Output of a DFT surrogate (not simulated directly).

Calculations on triclinic YVSe2S2 (P-1) with ML-r²SCAN+rVV10 yield a shear modulus of 11.3 GPa.
Calculations on orthorhombic ThTcCo (Imma) with ML-r2SCAN yield a shear modulus of 26.9 GPa.